# Surrogate-model predictions for possibly hypothetical materials (not simulated directly)

[ML-r²SCAN+rVV10] PbBrF (001)/BP (110): interface dipole = -0.20 eV
[ML-r²SCAN+rVV10] La2Si2O7 (011)/cubic CdSe (110): interface dipole = -2.23 eV
[ML-r²SCAN+rVV10] cubic ZnS (100)/t-ZrO2 (100): interface dipole = 1.27 eV
[ML-r²SCAN+rVV10] Zr (10-11)/SnO2 (100): interface dipole = -1.86 eV
[ML-r²SCAN+rVV10] RbH (100)/LaScO3 (100): interface dipole = -1.81 eV
[ML-r²SCAN+rVV10] SiC2N4 (110)/GaSe (0001) [P63/mmc]: interface dipole = 0.23 eV
[ML-r²SCAN+rVV10] I-4 Ni3P(110) on Cmce Bi2SO6(010): interface dipole = -0.17 eV
[ML-r²SCAN+rVV10] BaO (100)/Cu2O (110): interface dipole = -2.25 eV
[ML-r²SCAN+rVV10] CuAlSe2 (110)/BiO2 (100): interface dipole = 0.79 eV
[ML-r²SCAN+rVV10] BaWO4 (001)/Ba3P14 (010), fit 2: interface dipole = -0.54 eV
[ML-r²SCAN+rVV10] PdTe (0001)/BaCu2S2 (100): interface dipole = 0.40 eV
[ML-r²SCAN+rVV10] ErSb (100)/Li2AgSb (100): interface dipole = 0.64 eV